The numbers that follow are not calculations or measurements: all are machine-learned estimates of what the specified method would give. Some random noise has been added.

The neutral complex binding energy obtained with surrogate HSE06 for a single Al adatom in the first coordination shell of the Zn-on-Te substitution in monolayer MoTe2 is about 1.65 eV.
For the Al(001)/MoSi2(001) (molybdenum disilicide structure) interface with H impurities at 1.1e15 cm⁻² (remark: this method has passed no lab check, and failed one on pairs that react), we find the surrogate r2SCAN+rVV10 relaxed separation energy per unit area to be 1.11 J/m2.
Next is the first-neighbour pair formed by a vacancy left by a missing Si atom and substitutional Cr on the Zr site in zircon, ZrSiO4, where surrogate HSE06 puts the defect-pair binding energy (all species neutral, positive for attraction) at 3.6 eV.
Applied to Sr on the Ti sublattice and the Ru_i defect side by side in rutile TiO2, surrogate HSE06 gives the pairing energy (isolated neutral defects minus neutral pair, positive if bound) as about 4.2 eV.
For reference, the surrogate HSE06 complex binding energy (sum of the two neutral formation energies minus that of the neutral pair) for silicon with Ru at an interstitial site sitting right next to an interstitial Sc atom is 1.3 eV.
If you need the pair stabilization energy (energy saved by combining two neutral defects into a neutral complex) for W on the Si sublattice directly beside one P atom in place of a host C atom in SiC (P63mc), surrogate HSE06 gives about 2.6 eV.
Note that the surrogate HSE06 neutral-state binding energy for a pair of adjacent defects in SiGe comprising Sc at an interstitial site and one Pd atom in place of a host Ge atom is 2.4 eV.
In this work, the defect-pair binding energy for a single Ca atom replacing In and an interstitial Ni atom on neighbouring sites in bixbyite In2O3 (remark: all defects neutral) at the surrogate HSE06 level is 3.0 eV.
Applied to an interface holding S impurities at 8.5e14 cm⁻² between Ni(111) and spinel-type ZnAl2O4(001) (remark: not checked against measurements), surrogate r2SCAN gives the relaxed separation energy per unit area as 0.25 J/m².
Applied to a pair of adjacent defects in germanium comprising substitutional Pd on the Ge site and H on the Ge sublattice, surrogate HSE06 gives the neutral binding energy (referenced to the two isolated neutral defects, positive if pairing is favoured) as 1.25 eV.
Question: For the Cl-on-P substitution with a single Ru interstitial as its nearest neighbour in zinc-blende GaP, what is the defect-pair binding energy (all species neutral, positive for attraction) in surrogate HSE06? Answer: 0.82 eV.
The neutral binding energy (referenced to the two isolated neutral defects, positive if pairing is favoured) for a complex of a single Sb vacancy and Mn occupying one Ga site at nearest-neighbour separation in GaSb, according to surrogate HSE06, is about 1.03 eV.
For the complex binding energy (sum of the two neutral formation energies minus that of the neutral pair) for a pair of adjacent defects in germanium comprising B on the Ge sublattice and Zn substituting for Ge, the surrogate HSE06 value is 0.4 eV.
The surrogate r2SCAN+rVV10 result for the impurity-modified work of separation of the Ni(111)/tetragonal zirconia-type ZrO2(101) interface after the addition of 6.6 N atoms per square nanometre (remark: this method failed a lab check: a work of adhesion's change between two substrates) is 0.9 J/m2.
The interstitial trapping energy for the complex formed when an interstitial O atom joins a cluster of three Zn substituted next to a vacancy in germanium (remark: all defects neutral), according to surrogate HSE06, is 2.9 eV.
As for a complex of an interstitial Al atom and the Cl interstitial at nearest-neighbour separation in germanium, the binding energy (drop in energy from two distant neutral defects to one neutral pair) with surrogate HSE06 comes out at 0.9 eV.
